Estimated by a model fitted to DFT

Formula	Space group	Case	Theory	Remark	Result
3C-SiC	-	complex formed by P on the Si site and Ca on the C site	surrogate HSE	shallow levels aren't counted	transition level ε(3+/2+) measured from the VBM 0.07 eV
monoclinic InGaZnO$_{4}$	#10	complex formed by P on the O site and F on the O site, an ordered alloy	surrogate HSE	-	pairing energy (> 0 is attractive) for F$_{\mathrm{O}}^{+}$ + P$_{\mathrm{O}}^{0}$ -> (F$_{\mathrm{O}}$-P$_{\mathrm{O}}$)$^{+}$ 0.2 eV
ferroelectric orthorhombic HfO$_{2}$	-	complex formed by the vanadium interstitial and S on the O site	ML-HSE	-	pairing energy (> 0 is attractive) for E$_{F}$ at the CBM 0.39 eV
wurtzite GaN	-	complex formed by the Li interstitial and S on the N site	ML-HSE	-	pairing energy (> 0 is attractive) for E$_{F}$ at the CBM -0.42 eV
α-quartz SiO2	P3221	Ag on Si's site next to Cu on Si's site	ML-predicted HSE	-	pairing energy (> 0 is attractive) for Ag$_{\mathrm{Si}}^{3-}$ + Cu$_{\mathrm{Si}}^{3-}$ -> (Ag$_{\mathrm{Si}}$-Cu$_{\mathrm{Si}}$)$^{6-}$ -2.9 eV
beta-Ga$_{2}$O$_{3}$	#12	complex formed by Te on the O site and Mn on the Ga site	ML-HSE	shallow levels aren't counted	transition level ε(3+/2+) measured from the VBM 1.08 eV
θ-Al$_{2}$O$_{3}$	#12	diffusion of the Na$_{\mathrm{Al}}$-V$_{\mathrm{Al}}$ complex, q=-5	estimated r²SCAN	-	migration barrier 2.64 eV
2H-WSe2	P63/mmc	Cu on W's site next to Ge on W's site	estimated HSE	shallow levels aren't counted	transition level ε(2-/3-) measured from the VBM 1.17 eV
alpha-BeO	-	complex formed by K on the Be site and B on the Be site	estimated HSE	-	pairing energy (> 0 is attractive) for neutral defects 7.53 eV
zinc-blende GaAs	F-43m	Cl on As's site next to interstitial C	ML-predicted HSE	shallow levels aren't counted	transition level ε(2+/+) measured from the VBM 0.36 eV
monoclinic ZrO$_{2}$	-	complex formed by Zn on the Zr site and N on the O site	estimated HSE	-	pairing energy (> 0 is attractive) for Fermi level at the host's own trapped hole's level 2.17 eV
MgO	Fm-3m	B on Mg's site next to C on O's site	ML-estimated HSE	shallow levels aren't counted	transition level ε(+/0) measured from the VBM 2.83 eV
orthorhombic Si$_{2}$N$_{2}$O	#36	complex formed by the N vacancy and Te on the N site	ML-predicted HSE	-	pairing energy (> 0 is attractive) for Te$_{\mathrm{N}}^{+}$ + V$_{\mathrm{N}}^{-}$ -> (Te$_{\mathrm{N}}$-V$_{\mathrm{N}}$)$^{0}$ 2.3 eV
ZnTe	F-43m	Sb on Zn's site next to Zr on Zn's site	ML-HSE	-	pairing energy (> 0 is attractive) for Sb$_{\mathrm{Zn}}^{+}$ + Zr$_{\mathrm{Zn}}^{0}$ -> (Sb$_{\mathrm{Zn}}$-Zr$_{\mathrm{Zn}}$)$^{+}$ 0.64 eV
anatase TiO$_{2}$	#141	complex formed by Nb on the Ti site and Ag on the Ti site	ML-estimated HSE	-	pairing energy (> 0 is attractive) for neutral defects 2.7 eV
wurtzite ZnO	-	complex formed by a Zn self-interstitial and F on the O site	ML-HSE	-	pairing energy (> 0 is attractive) for neutral defects -0.36 eV
zinc-blende Si$_{0.5}$Ge$_{0.5}$	#216	complex formed by Sn on the Ge site and Co on the Si site, an ordered alloy	surrogate HSE	-	pairing energy (> 0 is attractive) for Co$_{\mathrm{Si}}^{+}$ + Sn$_{\mathrm{Ge}}^{0}$ -> (Co$_{\mathrm{Si}}$-Sn$_{\mathrm{Ge}}$)$^{+}$ 0.22 eV
molybdenite (MoS$_{2}$)	#194	complex formed by Sn on the Mo site and Be on the Mo site	surrogate HSE	-	pairing energy (> 0 is attractive) for Be$_{\mathrm{Mo}}^{-}$ + Sn$_{\mathrm{Mo}}^{-}$ -> (Be$_{\mathrm{Mo}}$-Sn$_{\mathrm{Mo}}$)$^{2-}$ 0.58 eV
diamond-cubic Si	#227	interstitial Cr diffusion, q=0	surrogate HSE	-	migration barrier 0.95 eV
fcc Ir	#225	diffusion of the Zn$_{\mathrm{Ir}}$-V$_{\mathrm{Ir}}$ complex	estimated r²SCAN	-	migration barrier 2.34 eV
zinc-blende GaSb	#216	interstitial Si diffusion, q=+2	ML-predicted r²SCAN	-	migration barrier 0.93 eV
Y3Al5O12	Ia-3d	As migration by the interstitial mechanism, garnet, charge +5	ML-r²SCAN	-	migration barrier 1.82 eV
cubic CaF$_{2}$	#225	complex formed by Zn on the Ca site and Sn on the Ca site	ML-predicted HSE	-	pairing energy (> 0 is attractive) for neutral defects 0.43 eV
hexagonal La$_{2}$O$_{3}$	-	complex formed by Li on the La site and C on the O site	ML-HSE	shallow levels aren't counted	transition level ε(4+/2+) measured from the VBM 2.79 eV